Learned estimates of DFT results for materials that may not exist

We ran ML-r2SCAN shifted to the HSE06 gap on Ba₂YAgSbCl₆F₇ [C2/m] and found that its estimated absorption onset relative to the band gap is 0.49 eV.

When CuSc₅Te₈ [P4̄2m] is calculated with ML-r2SCAN + SOC, the valence-band spin-splitting coefficient α is 0.103 eV Å.

We ran ML-r2SCAN+U shifted to the HSE06 gap on SrCu2V2O8 [R-3] and found that its direct absorption coefficient at 589 nm is 0 per μm.

When NiFe₂SiO₆ [P1̄] is calculated with ML-r2SCAN + SOC, the spin-splitting energy ΔE (CB) is 0 meV.